Estimates for ideal, clean interfaces

Pt3Sn(111)/Cu2O(111) (cuprite structure) stack / ML-r2SCAN+rVV10 (remark: this method failed a lab check: a work of adhesion's change between two substrates) / separation work 2.27 J/m^2
Fm-3m Pt(110) on Pnma SrHfO3(010) / ML-r2SCAN+rVV10 (remark: this method failed a lab check: work of separation) / ideal work of separation (W_sep) 2.06 J/m^2
Zr5Te6(11-20)/Hf3Si2(110) / ML-r2SCAN+rVV10 / ideal work of separation (W_sep) 2.76 J/m^2
HfSi2(001)/triclinic HfZrO4(001) [baddeleyite (001)] / ML-r2SCAN+rVV10 (remark: this method failed a lab check: work of separation) / ideal work of separation (W_sep) 1.7 J/m^2
Sr3Ti2O7(001)/LiZnP(110) / ML-r2SCAN+rVV10 / ideal work of separation (W_sep) 1 J/m^2
LuRh2(100)/BiOBr(001) / ML-r2SCAN+rVV10 (remark: this method failed a lab check: work of separation) / ideal work of separation (W_sep) 0.82 J/m^2
Pt(100)/Nb(110) / ML-r2SCAN+rVV10 / ideal work of separation (W_sep) 6.39 J/m^2
I-42d CuInTe2(103) on R-3m CuInO2(11-20) / ML-r2SCAN+rVV10 / ideal work of separation (W_sep) 0.94 J/m^2
ThRh3(110)/PdCu3(110) / ML-r2SCAN+rVV10 / ideal work of separation (W_sep) 3.52 J/m^2
Fd-3m SrPd2(100) on Aem2 Bi2TeO5(100) / ML-r2SCAN+rVV10 (remark: this method failed a lab check: work of separation) / ideal work of separation (W_sep) 1.26 J/m^2
Cmcm BaPdS2(010) on P-6m2 GaSe(0001) / ML-r2SCAN+rVV10 / ideal work of separation (W_sep) 0.35 J/m^2
NiB(110)/TbZn(100) / ML-r2SCAN+rVV10 / ideal work of separation (W_sep) 3.69 J/m^2
MgAu(100)/TiO2(100) (P4_2/mnm) / ML-r2SCAN+rVV10 (remark: this method failed a lab check: work of separation) / ideal work of separation (W_sep) 1.78 J/m^2
PtP2(100)/CuGaO2(01-12) / ML-r2SCAN+rVV10 / ideal work of separation (W_sep) 1.14 J/m^2
HoAuSn(110)/RuSi(110) / ML-r2SCAN+rVV10 / ideal work of separation (W_sep) 3.11 J/m^2
Mg(0001)/YIr2(110) / ML-r2SCAN+rVV10 / ideal work of separation (W_sep) 3.07 J/m^2